{"compound": "melt-quenched amorphous Hf0.71B0.29O0.672N0.789", "method": "ML-r²SCAN+rVV10", "remark": "a learned potential made the glass", "density ρ [g cm⁻³]": 8.45}
{"compound": "Rh2B", "space_group": "I4/mcm", "system": "neutral B vacancy, B-rich", "method": "ML-DFT-r2SCAN", "ΔE_f [eV]": 1.14}
{"compound": "Ba3Li7V7W8O48", "space_group": "C2/c", "method": "ML-DFT-r2SCAN", "high-frequency dielectric constant ε_∞ (r2SCAN)": 3.46}
{"compound": "TiVCoAl", "space_group": "F-43m", "method": "ML-DFT-r2SCAN", "high-frequency dielectric constant ε_∞ (r2SCAN)": 24.1}
{"compound": "Y2ZrV2O9", "space_group": "Pmmm", "method": "ML-r²SCANh", "ΔH_f [eV atom⁻¹]": -3.37}
{"compound": "ScPdBe2", "space_group": "Fm-3m", "system": "(331) surface", "method": "ML-DFT-r2SCAN", "WF [eV]": 3.58}
{"compound": "yttrium indium selenide (YInSe3)", "space_group": "Pnma", "method": "ML-r²SCAN+rVV10", "elastic shear modulus [GPa]": 25.7}
{"compound": "Y2Zr3Sc6Cu4 intermetallic", "space_group": "P4/nmm", "method": "ML-DFT-r2SCAN", "elastic shear modulus [GPa]": 37.0}
{"compound": "calcium gallium tin arsenide (CaGa2SnAs4)", "space_group": "I-42m", "method": "ML-DFT-r2SCAN", "high-frequency dielectric constant ε_∞ (r2SCAN)": 11.8}
{"compound": "KNdGeS4", "space_group": "P21", "method": "ML-DFT-HSE06", "remark": "4f levels left out", "predicted bandgap energy [eV]": 3.36}
{"compound": "AuIn2(111)/single-layer Bi2Se3", "method": "ML-r²SCAN+rVV10 with HSE06 band edges", "remark": "this method failed a lab check", "n-type Schottky barrier [eV]": -0.85}
{"compound": "ordered ZnTe0.5Se0.5", "space_group": "I-42d", "system": "neutral vacant zinc site, zinc chemical potential at its upper limit", "method": "ML-r²SCAN+rVV10", "ΔE_f [eV]": 2.95}
{"compound": "VWNiIr intermetallic", "space_group": "Pmmm", "system": "(012) facet", "method": "ML-DFT-r2SCAN", "E_surf [J/m²]": 3.02}
{"compound": "barium iridium ruthenium oxide (Ba8Ir7RuO24)", "space_group": "P63mc", "method": "ML-DFT-r2SCAN", "predicted bandgap energy [eV]": 0.00}
{"compound": "La3Al2 intermetallic", "space_group": "P42/mnm", "method": "ML-DFT-r2SCAN", "ΔH_f [eV atom⁻¹]": -0.34}
{"compound": "In0.0625Ga0.9375As/Al0.625Ga0.375As0.375P0.625 on GaAs(001)", "method": "ML-HSE06 + spin-orbit coupling", "remark": "this method failed a lab check", "hole barrier from In0.0625Ga0.9375As into Al0.625Ga0.375As0.375P0.625 [eV]": 0.58}